# Neural-network predictions for known or invented materials (not simulated directly)

ML-r²SCAN gives a (21-30)-oriented Li2Hf3Sb4 surface in P6_3/mmc a surface energy σ of 0.78 J m⁻².
ML-r²SCAN, quasi-harmonic to first order predicts that Mg2Ge in Pnma has a r²SCAN orientation-averaged coefficient of linear thermal expansion at 300 K of 19.2 ppm/K.
ML-r²SCAN+rVV10 gives orthorhombic Ca3SiO(110)/scheelite-type CaZnF4(112) (remark: this method failed a lab check) an ideal work of separation (W_sep) of 1.74 J m⁻².
ML-HSE predicts that glassy Al0.36Mg0.33Ga0.31O1.335 (remark: a learned potential made the glass) has a predicted electronic band gap taking tail states into account of 4.50 eV.
ML-r²SCAN with HSE06 band edges predicts that the v_Cs defect in CsRb2Ho(PO4)2 in P-3m1 (remark: further charges may be stable; 4f levels left out) has a (-/0) acceptor level above the valence band of 1.48 eV.
ML-r²SCAN+rVV10 with HSE06 band edges gives a film of fcc Al(110) on monoclinic Gd3BiO3(100) (remark: this method failed a lab check; 4f levels left out) an electron barrier height of 0.82 eV.
ML-r²SCAN gives a film of Pt3Zr on a-ZrO2, with 2 interfacial O atoms per nm² (remark: a learned potential made the glass) a work of separation with slabs frozen at the interface geometry of 3.50 J m⁻².
ML-r²SCAN+rVV10 with HSE06 band edges predicts that a film of fcc Au(110) on hexagonal AlN(11-20) (remark: this method failed a lab check) has an electron barrier height of 3.17 eV.
ML-r²SCAN predicts that a (11-20)-oriented Lu6Cu6WO18 surface in P6_3mc has a surface energy σ of 1.04 J m⁻².
ML-r²SCAN predicts that a film of largely disordered BeTi on a-Al2O3, with 7 interfacial O atoms per nm² (remark: a learned potential made the glass; this method failed a lab check) has a metal gate effective work function of 3.69 eV.
ML-r²SCAN+rVV10 gives amorphous Zr44La30Y26 oxide (remark: a learned potential made the glass) a formation energy of -3.76 eV per atom.
ML-r²SCAN predicts that a film of largely disordered PbZn on a-Al2O3, with 7 interfacial O atoms per nm² (remark: a learned potential made the glass) has a work of separation with slabs frozen at the interface geometry of 2.62 J m⁻².
ML-r²SCAN+rVV10 and HSE06 gives Ga(OH)2Cl in Pnma a high-frequency dielectric constant ε∞ of 2.91.
ML-r²SCAN with HSE06 band edges gives the As_Si defect in β-SiB3 (at the chemical potential limit most favorable to the defect) (remark: further charges may be stable) an energy of defect formation with the Fermi level at the gap centre of 0.65 eV.
ML-r²SCAN+rVV10 predicts that Ag3Sn3Bi2S6 in Imm2 has an enthalpy of formation of -0.26 eV per atom.
ML-r²SCAN predicts that Be4Co3Cr in P4/mmm has an incompressibility of 165 GPa.
ML-r²SCAN with HSE06 band edges gives Mg on La's site in LaSi3N5 in P212121 (remark: further charges may be stable) a (-/0) acceptor level above the valence band of 1.03 eV.
ML-HSE06 + spin-orbit coupling predicts that Al0.5Ga0.5Sb/In0.5Al0.5As0.5Sb0.5 on GaSb(001) (remark: this method failed a lab check) has an electron barrier from the first layer into the second layer of -0.44 eV.
ML-r²SCAN predicts that La2Al21GaN24 in P3m1 has an ε(0) of 10.7.
ML-r²SCAN predicts that BaRa3Pu2N2O6 in R3m (remark: without LO-TO splitting) has a maximum zone-center phonon frequency (no LO-TO splitting) of 714 cm⁻¹.
ML-r²SCAN+rVV10 predicts that the (111) surface of K3TeS2Cl in Amm2 has a surface energy σ of 0.29 J m⁻².
ML-r²SCAN gives a (11-20)-oriented PtTiS4 surface in P-3m1 an E_ads(H) from r2SCAN of -0.68 eV.
ML-r²SCAN+rVV10 predicts that K2S2 in P4/mmm (at a temperature of 300 K) has a κL (isotopically pure) of 1.97 W/m·K.
ML-r²SCAN predicts that Sc and Mg on each other's sites in ScMgCCl in P6_3mc (charge: 0) has a close anti-site pair energy of 1.11 eV.